Estimated by a model fitted to DFT

formula  space group  system  functional  binding energy for Na_{Ge} (q = -3) + Nb_{Ge} (q = +1) → (Na_{Ge}-Nb_{Ge}) (q = -2) (energy cost of separating the pair) [eV]
α-quartz germanium dioxide  P3121  germanium-site sodium paired with germanium-site niobium (Na_{Ge}–Nb_{Ge})  estimated hybrid DFT (HSE06)  2.39